Machine-learning estimates, not calculations

{"compound": "Fm-3m Cu(100) on P4/nmm NdOBr(001)", "method": "ML-predicted r2SCAN+rVV10", "remark": "this method failed a lab check: work of separation", "work of separation W_sep [J m-2]": 0.42}
{"compound": "FeB-type ZrGe (001) on top of tetragonal NbAs (001)", "method": "ML-predicted r2SCAN+rVV10", "work of separation W_sep [J m-2]": 3.55}